Estimates, from a fitted model

Columns: ML-estimated energy gap [electron volts]; ML-estimated thermal conductivity [W/(m K)]; ML-estimated Debye temperature θ_D [K]
BeGeP2 | 1.83 56 550
AgAlGeO4 | 3.80 2.08 330
Al4SnSe6.65Te0.35 (Pc, No. 7) | 2.77 0.90 220
Al0.69In0.31N (P6_3mc, No. 186) | 3.60 20.1 650
AgGeNdO4 | 3.26 1.73 330
LiHo4Zr4AlO16 | 5.50 2.15 500
Mg0.41Ni0.59O | 4.14 17.4 700
NaCoN2 | 0.74 18.0 440
MgGeOS2 | 3.89 3.00 340
Tl3Cr0.92Mg0.08Cl5 | 2.03 0.427 140
Al32Te21Ir6 | 1.36 4.04 250
MgHfO3 (Pbam) | 6.32 5.9 530
Li2Ga2SiS6 (Cc, No. 9) | 4.05 2.55 340
BaWS4 | 2.32 1.51 170
Rb2Gd2SnF4 | 1.65 1.53 240
Rb2TeI5Br | 1.44 0.423 110
Ca2BiAlTe5 | 1.05 0.61 180
SrIn6Ag2GeS13 | 2.08 0.89 230
TiBa3Hg3S8 | 2.07 0.410 200
La4Fe(SbO5)2 | 1.66 1.58 330
Dy0.25Yb0.75V2BiO8 | 2.73 2.07 360
Rb0.01Li0.99Cl (Fm-3m) | 9.17 3.31 400
Ta2Cu2TeO10 | 2.72 3.18 410
Al0.847C0.153N | 5.45 9.1 790
NdBiS3 | 1.04 0.73 240
Sr2CoHg2(SO)2 | 1.48 1.21 200
Ba2ScInS5 | 2.81 1.08 270
FP5Sr5Zn2 | 1.25 1.34 320
Na6Te4Zn | 2.76 1.13 190
Na2Ni0.96BiPd0.04 | 0.14 7.1 180
Sc0.7In0.3CuCa0.01O2 (R-3m, No. 166) | 3.30 4.49 410
AgBiHgS3 | 1.41 0.368 160